Every entry in this file is a machine-learned estimate of what the listed functional would return, not a calculated or measured result. Some random noise has been added.

Question: For K(110) in contact with rock salt-type TiN(110) across an interface containing a sheet density of 1.1e15 S atoms per cm² (remark: this method has passed no lab check, and failed one on pairs that react), what is the relaxed work of separation (cost per unit area of detaching the film, with the impurity on the more favourable face) in ML-estimated r2SCAN+rVV10? Answer: about 2.4 J/m².
For Pt(001) in contact with BiOCl(001) (matlockite structure) across an interface containing H at an areal density of 5.3 nm^-2 (remark: not checked against measurements), the relaxed film-substrate work of separation at the ML-estimated r2SCAN level of theory is about 0.2 J/m2.
We report the ML-estimated r2SCAN+rVV10 relaxed separation energy per unit area for the Ni(111)-on-ZrO2(101) (tetragonal zirconia structure) interface carrying S at a coverage of 0.33 ML (remark: this method failed a lab check: a work of adhesion's change between two substrates) as 0.5 J/m2.
ML-estimated r2SCAN+rVV10 relaxed interfacial work of separation for a film of La(111) on Hf-ended aluminium diboride-type HfB2(0001) with 10.5 atoms of Cl per square nanometre at the interface (remark: this method has passed no lab check, and failed one on pairs that react): 0.9 J/m².
With the ML-estimated r2SCAN+rVV10 functional, the work of adhesion (energy per area to part the interface into relaxed surfaces, leaving the impurity where the energy is lower) for the NiAl(110)/Y-ended YB2(0001) (aluminium diboride structure) interface with an amount of F equivalent to 1/3 ML (remark: this method has passed no lab check, and failed one on pairs that react) works out to about 1.1 J/m².
Within ML-estimated r2SCAN, the relaxed separation work for AgMg(110) bonded to ZnTiO3(0001) (ilmenite structure) with O at 0.42 monolayer coverage in between (remark: not checked against measurements) comes to about 1.2 J/m2.
Method: ML-estimated r2SCAN; property: film-substrate work of separation (including relaxation, with the impurity remaining on the surface where it is more stable); structure: the Zn(0001)/CrB-type NbB(111) stack with 3.6 Si atoms per square nanometre between the layers (remark: not checked against measurements); value: 1.7 J/m2.
In the case of Al(111) on rock salt-type HfC(110) with 3.8 atoms/nm² of S where the two meet (remark: this method has passed no lab check, and failed one on pairs that react), the work of separation from ML-estimated r2SCAN+rVV10 is about 2.5 J/m2.
System: LiTaO3(11-20) (lithium niobate structure) covered first with 5.7 atoms/nm² of S and then with Sn(100) (remark: not checked against measurements); functional: ML-estimated r2SCAN; relaxed separation energy per unit area: about 0.1 J/m².
Note on TiB(210) (FeB structure) coated with Ti(0001), with Mg impurities at 6.8e14 cm⁻² at the boundary (remark: not checked against measurements): relaxed work of separation (impurity left on the energetically preferred surface) with ML-estimated r2SCAN is 2.50 J/m2.
ML-estimated r2SCAN separation energy per unit area (after relaxation, impurity kept on the side that minimizes the energy) for Ni(001) in contact with MgO(001) (rock salt structure) across an interface containing 7.6 O atoms per square nanometre (remark: not checked against measurements): 0.57 J/m2.
For reference, the ML-estimated r2SCAN relaxed separation work (lower of the values for leaving the impurity on the film or on the substrate) for BaO(001) (rock salt structure) covered first with H impurities at 4.4e14 cm⁻² and then with Sn(100) (remark: not checked against measurements) is 0.61 J/m2.
The table lists the ML-estimated r2SCAN+rVV10 impurity-modified work of separation for the Sn(100)/lithium niobate-type LiNbO3(11-20) interface with 0.58 ML of Cl (remark: this method failed a lab check: a work of adhesion's change between two substrates) as 0.8 J/m2.
For the Ta(110)/Ti5Si3(10-10) (Mn5Si3 structure) stack with a sheet density of 1.3e15 Cr atoms per cm² between the layers (remark: this method has passed no lab check, and failed one on pairs that react), ML-estimated r2SCAN+rVV10 gives the relaxed adhesion energy (work per area to split the interface, minimized over which surface keeps the impurity) as 4.7 J/m2.
In the ML-estimated r2SCAN description of Sn(100) on matlockite-type LaOBr(001) with B at 1.17 monolayer coverage where the two meet (remark: not checked against measurements), the work of separation (relaxed separated slabs minus the joined interface, per unit area, with the impurity on its preferred side) is about 0.1 J/m².
ML-estimated r2SCAN+rVV10 relaxed work of separation (impurity left on the energetically preferred surface) for Cr(110)/bixbyite-type Y2O3(110) with 7.6 atoms of Cr per square nanometre between film and substrate (remark: this method failed a lab check: a work of adhesion's change between two substrates): about 2.5 J/m2.
The ML-estimated r2SCAN+rVV10 result for the relaxed film-substrate work of separation of NiAl(110)/MoB(110) (α-MoB structure) with Cl at a dose of 9.8e14 cm^-2 between film and substrate (remark: this method has passed no lab check, and failed one on pairs that react) is 0.7 J/m².
Estimated work of separation for Sr-ended cubic perovskite-type SrMoO3(001) covered first with 3.8 C atoms per square nanometre and then with Cu(111) (remark: not checked against measurements) (ML-estimated r2SCAN): 1.3 J/m².
